Machine-learning estimates, not calculations

## corundum (aluminum(III) oxide), defect pair of Li at the Al position and a Ni interstitial
surrogate DFT-HSE06 results
remark: shallow levels aren't counted
transition level ε(0/-1) measured from the VBM: 3.95 eV

## cubic diamond (carbon), defect pair of a Mg substitutional and a vanadium substitutional
ML-predicted DFT-HSE06 results
remark: shallow levels aren't counted
transition level ε(+1/0) measured from the VBM: 2.24 eV

## 4H-carborundum, defect pair of As at the Si position and a Cr interstitial
ML-predicted DFT-HSE06 results
remark: shallow levels aren't counted
transition level ε(+1/0) measured from the VBM: 2.47 eV

## alpha-quartz SiO2 (P3221), As on Si's site next to I on O's site
ML-predicted DFT-HSE06 results
remark: shallow levels aren't counted
transition level ε(+2/+1) measured from the VBM: 2.58 eV

## monoclinic HfO2 (P21/c), interstitial Cr next to interstitial N
ML-DFT-HSE06 results
remark: shallow levels aren't counted
transition level ε(+3/+2) measured from the VBM: 1.8 eV

## baddeleyite (zirconium(IV) oxide), defect pair of C at the Zr position and a Zr monovacancy
ML-DFT-HSE06 results
remark: shallow levels aren't counted
transition level ε(0/-1) measured from the VBM: 1.8 eV

## hafnium(IV) silicate (I4$_{1}$/amd, #141), defect pair of Sc at the Hf position and a Fe interstitial
estimated DFT-HSE06 results
remark: shallow levels aren't counted
transition level ε(+3/+2) measured from the VBM: 0.53 eV

## cubic yttrium sesquioxide, defect pair of Na at the Y position and Ta at the Y position
ML-predicted DFT-HSE06 results
remark: shallow levels aren't counted
transition level ε(-1/-2) measured from the VBM: 5.37 eV

## HfZrO4 (Pc), P on Zr's site next to interstitial H, an ordered alloy
surrogate DFT-HSE06 results
remark: shallow levels aren't counted
transition level ε(+2/0) measured from the VBM: 3.41 eV

## β-Si3N4 (P63/m), Be on Si's site next to Zr on Si's site
surrogate DFT-HSE06 results
remark: shallow levels aren't counted
transition level ε(-1/-2) measured from the VBM: 1.53 eV

## w-aluminium nitride, defect pair of Si at the N position and Y at the Al position
estimated DFT-HSE06 results
remark: shallow levels aren't counted
transition level ε(+4/+3) measured from the VBM: 0.46 eV

## beta-Ga2O3 (C2/m), interstitial Ga next to interstitial Ga
ML-DFT-HSE06 results
remark: shallow levels aren't counted
transition level ε(+6/+4) measured from the VBM: 2.83 eV

## rhombohedral lanthanum aluminium oxide (R-3c, #167), defect pair of Sc at the La position and Y at the Al position
ML-predicted DFT-HSE06 results
remark: shallow levels aren't counted
transition level ε(+1/0) measured from the VBM: 0.45 eV

## ceria (ceric oxide) (Fm-3m, #225), defect pair of Ti at the Ce position and a Li interstitial
surrogate DFT-HSE06 results
remark: shallow levels aren't counted
transition level ε(+2/+1) measured from the VBM: 0.65 eV

## zinc blende ZnS, defect pair of a S monovacancy and a Li interstitial
ML-predicted DFT-HSE06 results
remark: shallow levels aren't counted
transition level ε(+3/+1) measured from the VBM: 0.92 eV

## h-boron nitride (P6$_{3}$/mmc, #194), defect pair of In at the B position and La at the B position
ML-predicted DFT-HSE06 results
remark: shallow levels aren't counted
transition level ε(+2/+1) measured from the VBM: 0.7 eV